Predictions of a model fitted to DFT for known or invented materials (not simulated directly).

The (1 0 -1) face of monoclinic Ag3Ga5Na2S5Se3Te2 (Pc) (from the bulk band edges) was studied in ML-HSE06 hybrid DFT, where its ionisation energy equals 5.95 eV.
Within ML-r²SCAN+U, the (110) surface of HfVO4 (C2/m) (from the bulk band edges) is found to have an ionisation energy of 5.80 eV.
Within ML-HSE06 hybrid DFT, the (4 0 -1) face of monoclinic Li2SeTe2Zr (C2/m) (from the bulk band edges) is found to have an ionisation energy of 5.19 eV.
The (0 1 0) face of monoclinic Ac2O3 (C2/m) (from the bulk band edges) was studied in ML-r2SCAN meta-GGA, where its ionisation energy equals 4.03 eV.
Within ML-r²SCAN+rVV10, the (0 0 1) face of triclinic C2H5KN3O3AsS2 (P-1) (from the bulk band edges) is found to have an ionisation energy of 6.18 eV.
Within ML-HSE06 hybrid DFT, the (0 0 1) face of tetragonal Cu3I2O4Sr2 (I4/mmm) (from the bulk band edges) is found to have an ionisation energy of 6.28 eV.
The (0 0 1) face of monoclinic ORu2S3 (P2_1) (from the bulk band edges) was studied in ML-HSE06 hybrid DFT, where its ionisation energy equals 6.11 eV.
Within ML-r²SCAN+U+rVV10, the (0 0 1) face of monoclinic Ca2O6PuRb3 (C2/m) (from the bulk band edges) is found to have an ionisation energy of 1.83 eV.
Within ML-HSE06 hybrid DFT, the (1 0 1) face of tetragonal CaCdFSb (P4/nmm) (from the bulk band edges) is found to have an ionisation energy of 3.84 eV.
Within ML-r2SCAN meta-GGA, the (0 1 0) face of orthorhombic Al2F2O4Sn (Pnma) (from the bulk band edges) is found to have an ionisation energy of 9.44 eV.
Within ML-r2SCAN meta-GGA, the (1 0 2) face of monoclinic Cu3NbO4 (P2_1) (from the bulk band edges) is found to have an ionisation energy of 5.15 eV.
Within ML-r2SCAN meta-GGA, the (1 0 2) face of orthorhombic MgO2Sr (Pnma) (from the bulk band edges) is found to have an ionisation energy of 4.35 eV.